| formula | space group | case | functional | surface energy per unit area [J/m²] |
|---|---|---|---|---|
| (01-18)-oriented Ti5CaBa4O15 surface | #166 | - | ML-r2SCAN | 1.10 |
| (010)-oriented Ga3Zr2Ba3O9 surface | #1 | - | ML-r2SCAN | 0.73 |
| (10-10)-oriented Ru2Si3 surface | #194 | - | ML-r2SCAN | 1.56 |
| (201)-oriented Pd5V2 surface | #127 | - | ML-r2SCAN+rVV10 | 2.15 |
| (0001)-oriented Pb2Zr6C5 surface | #164 | - | ML-r2SCAN | 0.23 |
| (110)-oriented Ag2Sr2SeSF2 surface | #129 | - | ML-r2SCAN+rVV10 | 0.82 |
| VN | I41md | (102) surface | ML-r2SCAN | 3.25 |
| (001)-oriented Ba2SiTe4 surface | #7 | - | ML-r2SCAN+rVV10 | 0.38 |
| NaAl2AsS2 | I-4m2 | (001) surface | ML-r2SCAN | 0.46 |
| (21-31)-oriented C15H24CrN3 surface | #146 | - | ML-r2SCAN+rVV10 | 0.12 |
| PtInSn | F-43m | (111) surface | ML-r2SCAN+rVV10 | 0.97 |
| (11-22)-oriented Mo5N6 surface | #193 | - | ML-r2SCAN | 2.23 |
| Se2V3C4 | C2/m | (40-1) surface | ML-r2SCAN | 0.37 |
| (001)-oriented ReW4 surface | #139 | - | ML-r2SCAN+D4 | 3.74 |
| (100)-oriented RhCuSb4 surface | #14 | - | ML-r2SCAN | 0.72 |
| RaMgB2O5 | C2/c | (221) surface | ML-r2SCAN | 0.65 |
| (112)-oriented Ti4HfGe3 surface | #140 | - | ML-r2SCAN | 1.87 |
| (10-10)-oriented GaTi6SN3 surface | #187 | - | ML-r2SCAN | 1.75 |
| Al2TeS2 | Cc | (100) surface | ML-r2SCAN | 0.50 |
| TlPbCuSb2Te5 | P-1 | (001) surface | ML-r2SCAN | 0.15 |
| (100)-oriented AgCs2H2 surface | #64 | - | ML-r2SCAN+rVV10 | 0.17 |
| La2Pd3Fe2 | P-1 | (110) surface | ML-r2SCAN | 1.13 |
| Zr5Bi3 | P63/mcm | (10-12) surface | ML-r2SCAN+rVV10 | 1.16 |
| (001)-oriented Mo4WSi surface | #131 | - | ML-r2SCAN | 2.73 |
| (401)-oriented W2VO8 surface | #12 | - | ML-r2SCAN | 0.33 |
| (113)-oriented MgAgRbSe2 surface | #67 | - | ML-r2SCAN | 0.34 |
| Ra3ZnS4 | P21 | (001) surface | ML-r2SCAN | 0.39 |
| LiPt5Cu3 | Pmmm | (100) surface | ML-r2SCAN | 1.64 |
| (011)-oriented ZnNdCsTe3 surface | #63 | - | ML-r2SCAN+rVV10 | 0.39 |
| (001)-oriented Sn4TeSe3 surface | #6 | - | ML-r2SCAN+rVV10 | 0.30 |
| (010)-oriented NaAlTaO4F surface | #2 | - | ML-r2SCAN+rVV10 | 0.88 |
| (0001)-oriented Au2AgY2 surface | #187 | - | ML-r2SCAN | 1.05 |